{"compound": "Mg3La contact on BAs(001)", "method": "ML-r2SCAN", "areal energy density of the interface [J m⁻²]": -0.69}
{"compound": "Mg12H8CdN10S2", "space_group": "Aea2", "method": "ML-r2SCAN+rVV10", "average electron effective mass [mₑ]": 0.39}
{"compound": "FeTiMoO6", "space_group": "P-31c", "method": "ML-HSE06", "ε_inf": 6.65}
{"compound": "PH4CsF2", "space_group": "Pnma", "method": "ML-r2SCAN", "remark": "without LO-TO splitting", "highest optical phonon frequency at Γ [cm⁻¹]": 2727}
{"compound": "InSc3Ru8P8", "space_group": "#123", "method": "ML-r2SCAN", "predicted band gap E_g [eV]": 0.00}
{"compound": "Sc6GaSn", "space_group": "#200", "method": "ML-PBEsol", "elastic shear modulus [GPa]": 39.7}
{"compound": "PdAu2F8", "space_group": "#14", "method": "ML-r2SCAN", "ε(0)": 4.82}
{"compound": "La2O3-Ta2O5 glass (32 mol% Ta2O5, balance La2O3)", "method": "ML-r2SCAN+rVV10", "remark": "a learned potential made the glass", "Young's modulus E [GPa]": 84}